Machine-learning estimates, not calculations

Crystal; Theory; Remark; Work of separation [J/m²]
P-6m2 TaN(10-10)/Fm-3m Ni(110) junction; surrogate r2SCAN+rVV10; -; 2.8
P63/mmc Nb2AlC(0001)/Pnnm PtO2(100) junction; surrogate r2SCAN+rVV10; this method failed a lab check: work of separation; 5.7
P6/mmm ZrB2(0001)/P-6m2 MoP(10-11) junction; surrogate r2SCAN+rVV10; -; 4.6
Nb2C(01−12) (anti-CdI2 type) with a Mo(110) overlayer; surrogate r2SCAN+rVV10; this method has passed no lab check, and failed one on pairs that react; 4
C2/m TaTe2(20-1)/P63/mmc Sm(0001) junction; surrogate r2SCAN+rVV10; -; 2
Fm-3m K2Se(111) on P6322 BaAl2O4(0001); surrogate r2SCAN+rVV10; -; 1.6
R-3c LaAlO3(11-20)/R-3m SrCN2(01-12) junction; surrogate r2SCAN+rVV10; -; 1.3
Pmmn Cu3Ge(100)/P63/mmc Co(0001) junction; surrogate r2SCAN+rVV10; -; 3.4